Estimates, from a fitted model

For each compound: ML-estimated melting point [K]; ML-estimated Debye temperature θ_D [K]; ML-estimated bulk modulus [GPa]
scandium iodide (ScI<sub>3</sub>), 1009 134 13.9
B<sub>5</sub>Tb<sub>2</sub>, 2633 585 149
cesium tin iodide (Cs<sub>4</sub>SnI<sub>6</sub>), 795 98.1 9.3
cubic niobium chromium sulfide (Nb<sub>0.9</sub>Cr<sub>0.1</sub>S<sub>1.92</sub>) (Pa-3, cubic), 1615 342 79
Rh<sub>2</sub>Zn<sub>17</sub> intermetallic, 1007 323 100
Ce2TeO5, 1943 327 84
CaKBr3, 916 176 18.5
silver rhenium vanadium oxide (AgReV<sub>2</sub>O<sub>9</sub>), 935 301 69